# A fitted model's guesses for known or invented materials

At the ML-r²SCAN level, orthorhombic molybdenum gold carbide (Mo$_2$AuC) in Cmcm, No. 63 shows a resistivity times mean free path of 11.5 ×10⁻¹⁶ Ω m².
According to ML-r²SCAN, rhombohedral SbBiP$_2$ in R$\bar{3}$m, No. 166 has a resistivity times mean free path of 33.6 ×10⁻¹⁶ Ω m².
According to ML-r²SCAN, cubic ruthenium arsenide (RuAs$_4$) in Im$\bar{3}$m, No. 229 has a resistivity times mean free path of 266 ×10⁻¹⁶ Ω m².
According to ML-r²SCAN, monoclinic V-Mo-Fe compound V$_2$Mo$_6$Fe in C2/m, No. 12 has a resistivity times mean free path of 12.7 ×10⁻¹⁶ Ω m².
At the ML-r2SCAN+U level, orthorhombic Pd$_2$O(VO$_4$) in Pnma, No. 62 shows a resistivity times mean free path of 71 ×10⁻¹⁶ Ω m².
At the ML-r²SCAN level, hexagonal Y-Ir-Zn compound Y$_6$IrZn$_2$ in P$\bar{6}$2m, No. 189 shows a resistivity times mean free path of 24.6 ×10⁻¹⁶ Ω m².
At the ML-r²SCAN level, TiZr4As5 in Immm shows a resistivity times mean free path of 14.5 ×10⁻¹⁶ Ω m².
At the ML-r²SCAN level, orthorhombic titanium niobium carbide (Ti$_3$NbC$_4$) in Immm, No. 71 shows a resistivity times mean free path of 13.4 ×10⁻¹⁶ Ω m².
According to ML-r²SCAN, tetragonal Ba-Sr-Ca-Ni compound BaSr$_2$CaNi in P4/mmm, No. 123 has a resistivity times mean free path of 33.6 ×10⁻¹⁶ Ω m².
At the ML-r²SCAN level, monoclinic NdHoGe$_4$Au$_3$ in P2$_1$/m, No. 11 shows a resistivity times mean free path of 25.5 ×10⁻¹⁶ Ω m².
According to ML-r²SCAN, YAl2 in Cmmm has a resistivity times mean free path of 18.1 ×10⁻¹⁶ Ω m².
At the ML-r²SCAN level, monoclinic Sc$_4$SbTe$_2$Se in P2/m, No. 10 shows a resistivity times mean free path of 20.5 ×10⁻¹⁶ Ω m².
According to ML-r²SCAN, orthorhombic molybdenum chromium palladium boride (MoCr$_2$PdB$_4$) in Pmm2, No. 25 has a resistivity times mean free path of 22.3 ×10⁻¹⁶ Ω m².
At the ML-r2SCAN+rVV10 level, Ca4Y4ThScS10 in C2 shows a resistivity times mean free path of 21.7 ×10⁻¹⁶ Ω m².
At the ML-r²SCAN level, hexagonal Ti-Co-Al compound Ti$_3$Co$_2$Al$_3$ in P$\bar{6}$2m, No. 189 shows a resistivity times mean free path of 20.9 ×10⁻¹⁶ Ω m².
At the ML-r²SCAN level, monoclinic Sc-Pt-Al compound Sc$_8$PtAl$_2$ in C2/m, No. 12 shows a resistivity times mean free path of 32.3 ×10⁻¹⁶ Ω m².